Learned estimates of DFT results for known or invented materials (not first-principles results).

When a (010) slab of lanthanum ruthenium nitride (La$_2$RuN$_3$) [C2/c] is calculated with ML-DFT (r2SCAN), the surface energy γ is 1.00 J/m².